Crystal & Space group & Theory & Remark & Maximum zone-center phonon frequency (no LO-TO splitting) [cm⁻¹] \\
\hline
Ba5Os3O15Cl & P63cm & ML-DFT-r2SCAN & without LO-TO splitting & 929 \\
Au2S & Cmcm & ML-DFT-r2SCAN & without LO-TO splitting & 362 \\